{"compound": "MgBaSrAsP", "space_group": "Cmc21, No. 36", "method": "ML-r²SCAN", "electron Frohlich coupling": 1.03}
{"compound": "SrAcAlO4", "space_group": "P212121", "method": "ML-r²SCAN", "electron Frohlich coupling": 2.48}
{"compound": "SnInAgS4", "space_group": "Pccn, No. 56", "method": "ML-r²SCAN+rVV10 and r²SCAN", "electron Frohlich coupling": 0.53}
{"compound": "LiCsSO4", "space_group": "P63, No. 173", "method": "ML-r²SCAN", "electron Frohlich coupling": 3.8}
{"compound": "SnRb2Sb2", "space_group": "P1, No. 1", "method": "ML-r²SCAN+rVV10 and r²SCAN", "electron Frohlich coupling": 1.19}
{"compound": "Ga5Gd3O12 garnet", "method": "ML-r²SCAN", "electron Frohlich coupling": 1.55}
{"compound": "PbS2", "space_group": "I4/m, No. 87", "method": "ML-r²SCAN+rVV10 and r²SCAN", "electron Frohlich coupling": 1.11}
{"compound": "AgNpSe2", "space_group": "P21/c", "method": "ML-r²SCAN+rVV10 and r²SCAN", "electron Frohlich coupling": 0.80}